We used a machine-learned model to estimate what the named method would give for every value below; these are not calculations or measurements. Some random noise has been added.

Based on surrogate r2SCAN, the impurity-modified work of separation for Sb(0001) on Re-ended rhenium diboride-type ReB2(0001) with N at an areal density of 9.5 nm^-2 between them (remark: not checked against measurements) is estimated at 0.28 J/m2.
Next is Te at a site normally held by Si at the junction of WB and Si(001) (remark: an idealized interface), where surrogate r2SCAN puts the minimum segregation energy (interface minus semiconductor interior, at the most favourable site) at -2.1 eV.
For the defect binding energy (pair and separate parts all uncharged, positive means bound) of the first-neighbour pair formed by F on the Si sublattice and an extra S atom between lattice sites in silicon, surrogate HSE06 yields 4.0 eV.
For SiGe (F-43m) with Y at a site normally held by Si sitting right next to a single Ru atom replacing Ge, the neutral-pair binding energy expected from surrogate HSE06 is 1.5 eV.
Density functional theory with surrogate r2SCAN+rVV10 puts the relaxed separation energy per unit area for the Pd(001)/baddeleyite-type ZrO2(-111) interface after the addition of 1/4 ML of P (remark: this method failed a lab check: a work of adhesion's change between two substrates) at about 0.9 J/m2.
With surrogate HSE06, the pairwise binding energy for the nearest-neighbour pair of Mo at an interstitial site and the F-on-O substitution in quartz-type GeO2 (remark: all defects neutral) is -0.1 eV.
Property: work of separation (relaxed, with the impurity staying on whichever surface gives the lower energy); system: the interface between Ti(0001) and ZnF2(100) (rutile structure) containing an amount of B equivalent to 1.00 ML (remark: this method has passed no lab check, and failed one on pairs that react); surrogate r2SCAN+rVV10 value: 0.9 J/m2.
Note that the surrogate HSE06 pair binding energy (energy of the isolated neutral defects minus that of the neutral pair) for a pair of adjacent defects in germanium comprising Pt on a host lattice site and Sb on a host lattice site is 1.3 eV.
Evaluating the interfacial segregation energy (energy at the preferred interface site, taking the semiconductor interior as zero) for S occupying one Ge site at the interface of YSi on Ge(001) (remark: an idealized interface) with surrogate r2SCAN gives about -3.6 eV.
This section concerns the Y/Si(111) interface with As on the Si sublattice (remark: an idealized interface), whose best-site segregation energy (interface minus semiconductor interior) in surrogate r2SCAN is -2.4 eV.
In this work, the relaxed interfacial work of separation for Y(0001) on MgO(001) (rock salt structure) with a sheet density of 1.4e15 N atoms per cm² trapped beneath the film (remark: not checked against measurements) at the surrogate r2SCAN level is about 0.03 J/m².
